Task: estimate the ML-r²SCAN result for neutral V(O) in Hg2CdO2(SO4) [P-1] (O-rich growth conditions).
Answer: defect formation energy 1.95 eV

Task: estimate the ML-r²SCAN result for neutral V(Pd) in barium palladium oxide (Ba6Pd3O) [Cmc2_1] (Pd-rich growth conditions).
Answer: defect formation energy 1.07 eV

Task: estimate the ML-r²SCAN result for neutral V(Sc) in Sc18Ru8Ga4GeSi [P4/mmm] (Sc-rich growth conditions).
Answer: defect formation energy 0.99 eV

Q: What does ML-r2SCAN+rVV10 give for a neutral As vacancy in As3Sn [R3m] (As-rich)?
A: The defect formation energy is 0.86 eV.